CdP2 (P41212) by ML-r²SCAN => static dielectric constant 10.7
NaCu2VS4 (P-42m, tetragonal) by ML-r2SCAN+rVV10 => static dielectric constant 6.35